Calculated results with some random noise added

{"compound": "hexagonal La2O3", "system": "Si on La's site next to Si on La's site", "method": "approximate HSE06", "remark": "the host may rearrange around Si_La–Si_La(-2)", "binding energy (positive if they attract) (Fermi level at the conduction band's bottom) [eV]": 0.86}
{"compound": "zinc-blende AlAs", "system": "diffusing Ru interstitials with charge +2", "method": "approximate HSE06", "remark": "At the highest saddle the closed shell isn't the lowest electronic state; If the spin changes on the way, to 2 unpaired electrons, the barrier in r2SCAN in the smaller cell could be as low as 2.23 eV; If the spin changes on the way, to 4 unpaired electrons, the barrier in r2SCAN could be as low as 2.14 eV; If the spin changes on the way, to 4 unpaired electrons, the barrier in HSE06 could be as low as 2.14 eV", "diffusion barrier (in all three dimensions) [eV]": 2.55}
{"compound": "monoclinic Ga2O3", "system": "In on Ga's site next to S on O's site", "method": "approximate HSE06", "remark": "In_Ga–S_O(+4) may not be converged", "+4/+2 level relative to the VBM [eV]": 0.83}
{"compound": "wurtzite AlN", "system": "Li_Al-Li_Al complex", "method": "approximate HSE06", "remark": "the host may rearrange around Li_Al–Li_Al(0); Li_Al–Li_Al can rearrange into a lower defect", "Fermi-level-dependent binding energy at the valence band's top [eV]": 0.05}
{"compound": "orthorhombic Si2N2O", "system": "F atom occupying an O site paired with a V_N vacancy", "method": "approximate HSE06", "remark": "F_O–v_N(0) can rearrange into a lower defect; F_O–v_N can rearrange into a lower defect; the host may rearrange around F_O(0); v_N(0) can rearrange into a lower defect; v_N can rearrange into a lower defect", "binding energy, neutral complex from neutral partners [eV]": 2.32}
{"compound": "4H-SiC", "system": "S on C's site next to interstitial O", "method": "approximate HSE06", "remark": "at or just beyond a band edge in HSE06", "0/-1 level, VBM-referenced [eV]": 3.6}
{"compound": "BAs", "space_group": "F-43m", "system": "Ta_i, q = 0, zinc-blende, unpaired electrons: 1", "method": "approximate HSE06", "rate-limiting migration barrier (in all three dimensions) [eV]": 3.34}
{"compound": "bulk 2H-MoS2", "system": "P_S-Ti_Mo complex", "method": "approximate HSE06", "binding energy when E_F lies at mid-gap [eV]": -0.96}
{"compound": "Ge", "space_group": "Fd-3m", "system": "Ge-site Sb with an adjacent Ge vacancy [-2], diamond-cubic, unpaired electrons: 1", "method": "approximate r2SCAN", "remark": "At the lowest form or the saddle a carrier is only weakly bound, and spreads over much of the supercell; The program warned of excitonic_instability at the lowest form or on the highest hop, so an electronic state may not be the lowest", "migration energy (in all three dimensions) [eV]": 0.59}
{"compound": "monoclinic HfO2", "system": "first-neighbour pair formed by S substituting for O and F at an interstitial site", "method": "approximate HSE06", "remark": "S_O–F_i(+5) can rearrange into a lower defect; the host may rearrange around S_O–F_i(+5); S_O–F_i(+5) may not be converged; S_O–F_i can rearrange into a lower defect; the host may rearrange around S_O(+6); S_O(+6) may not be converged; F_i can rearrange into a lower defect", "fixed-charge binding energy (q = +5) [eV]": 2.38}
{"compound": "bixbyite In2O3", "system": "substitutional gallium on the indium sublattice next to a Zn_In substitution", "method": "approximate HSE06", "charge-neutral pair binding energy [eV]": -0.25}
{"compound": "hexagonal GeO2", "system": "empty Ge lattice site and Hf occupying one Ge site side by side", "method": "approximate HSE06", "remark": "Hf_Ge–v_Ge(-2) can rearrange into a lower defect", "transition level above valence band (-1/-2) [eV]": 3.93}
{"compound": "Si3N4", "space_group": "P63/m", "system": "migration of interstitial Sb, β-phase, charge +1", "method": "approximate r2SCAN", "migration enthalpy (along [0 0 1]) [eV]": 0.41}
{"compound": "bixbyite Y2O3", "system": "Hf occupying one Y site and N occupying one O site on neighbouring sites", "method": "approximate HSE06", "ε(0/-1) − E_V [eV]": 5.62}
{"compound": "α-quartz SiO2", "system": "F atom occupying an O site paired with a Mg_Si substitution", "method": "approximate HSE06", "remark": "F_O–Mg_Si(-3) may not be converged; at or just beyond a band edge in HSE06", "(-1/-3) level measured from the valence band maximum [eV]": 7.88}
{"compound": "diamond", "system": "N_C substitution beside boron on the carbon site", "method": "approximate HSE06", "energy released by the reaction B_C(-1) + N_C(0) → B_C–N_C(-1) [eV]": 1.06}
{"compound": "crystalline InGaZnO4, with Ga and Zn ordered in rows", "system": "Si_Ga-V_Zn complex", "method": "approximate HSE06", "equilibrium binding energy at mid-gap [eV]": 0.87}
{"compound": "SnO2", "system": "interstitially diffusing B in charge state +3, rutile", "method": "approximate r2SCAN", "kinetic barrier to long-range diffusion (along [0 0 1]) [eV]": 0.7}
{"compound": "wurtzite GaN", "system": "complex of an Al atom occupying a Ga site and Ge on the Ga site", "method": "approximate HSE06", "binding energy of the neutral pair [eV]": -0.29}
{"compound": "BeO", "space_group": "P63mc", "system": "mobile interstitial W [+2], wurtzite, unpaired electrons: 2", "method": "approximate r2SCAN", "migration barrier (within the (0 0 1) plane) [eV]": 1.84}
{"compound": "α-Al2O3", "system": "nearest-neighbour configuration of Si on the Al sublattice and Zr substituting for Al", "method": "approximate HSE06", "transition level above valence band (+2/0) [eV]": 5.57}
{"compound": "zinc-blende InP", "space_group": "F-43m", "system": "substitutional Sn on the In sublattice beside S in place of one P atom", "method": "approximate HSE06", "binding energy (positive if they attract) (between neutral defects) [eV]": -0.67}
{"compound": "HfZrO4", "space_group": "Pc", "system": "Sr-on-Hf substitution next to Al on the Zr sublattice, an ordered alloy", "method": "approximate HSE06", "remark": "the host may rearrange around Al_Zr–Sr_Hf(0); the host may rearrange around Al_Zr(+1); the host may rearrange around Sr_Hf(+2)", "binding energy (Fermi level at the host's own trapped hole's level) [eV]": 0.73}
{"compound": "hafnon, HfSiO4", "system": "nearest-neighbor pair of the O vacancy and a Si_Hf substitution", "method": "approximate HSE06", "binding energy of the pair in charge state -1 [eV]": 1.06}
{"compound": "diamond cubic Si", "system": "Se in place of one Si atom beside In in place of one Si atom", "method": "approximate HSE06", "remark": "at or just beyond a band edge in HSE06", "ε(0/-1) above the valence band maximum [eV]": 1.13}
{"compound": "monoclinic ZrO2", "space_group": "P21/c", "system": "Nb_Zr-H_i pair", "method": "approximate HSE06", "transition level above valence band (+2/+1) [eV]": 3.83}
{"compound": "tetragonal SrTiO3", "system": "H interstitial adjacent to one Mg atom in place of a host Ti atom", "method": "approximate HSE06", "remark": "sensitive to the host's soft mode; the perfect host can distort, which the reference lacks; the host may rearrange around Mg_Ti–H_i(+1)", "transition level for +1/-1 relative to the VBM [eV]": 0.89}
{"compound": "BN", "space_group": "F-43m", "system": "complex of C on the B site and an extra, interstitial H atom", "method": "approximate HSE06", "transition level above valence band (+1/0) [eV]": 2.58}
{"compound": "zinc-blende ZnTe", "system": "-2 state of vacancy-assisted Cd on Zn sites (with V_Zn)", "method": "approximate r2SCAN", "kinetic barrier to long-range diffusion (in all three dimensions) [eV]": 1.14}
{"compound": "bixbyite Sc2O3", "system": "Mg on Sc's site next to Si on Sc's site", "method": "approximate HSE06", "0/-2 level, VBM-referenced [eV]": 4.94}